Machine-learning estimates, not calculations

Within estimated r²SCAN+rVV10, Pmc21 AlGaN2(100) [wurtzite (11-20)] on I4/mmm Na2HgO2(001) is found to have a separation work of 0.7 J/m². Within estimated r²SCAN+rVV10, Ti5Te4(110) on a Gd2BiO2(101) substrate is found to have a separation work of 1.4 J/m². Within estimated r²SCAN+rVV10, Sr3P4(010) on a BiOF(001) substrate is found to have a separation work of 0.7 J/m². BaNiF6(11-20) on a Sr3Ti2O7(001) substrate was studied in estimated r²SCAN+rVV10, where its separation work equals 0.9 J/m². Within estimated r²SCAN+rVV10, MgMoN2(10-12) on a KAuO2(011) substrate is found to have a separation work of 0.8 J/m². the Pd(111)/ZrC(001) interface was studied in estimated r²SCAN+rVV10 (remark: this method has passed no lab check, and failed one on pairs that react), where its ideal work of separation (W_sep) equals 3.2 J/m². I-42d CuGaS2(110) on F-43m SiC(110) was studied in estimated r²SCAN+rVV10, where its separation work equals 1.8 J/m². Zr5Si3(10-11) on a Ta4AlC3(0001) substrate was studied in estimated r²SCAN+rVV10, where its separation work equals 3.7 J/m². Within estimated r²SCAN+rVV10, the Mo(110)/4H-structured SiC(11−20) interface (remark: this method failed its lab check) is found to have an ideal work of separation (W_sep) of 4.1 J/m². Within estimated r²SCAN+rVV10, ZrSiSe(001) on a Tl(10-11) substrate is found to have a separation work of 0.6 J/m². Within estimated r²SCAN+rVV10, Im-3m Cr(100) on Fm-3m CdO(100) (remark: this method failed a lab check: work of separation) is found to have a separation work of 2 J/m². Na(100) on a BaAg5(0001) substrate was studied in estimated r²SCAN+rVV10, where its separation work equals 1.1 J/m².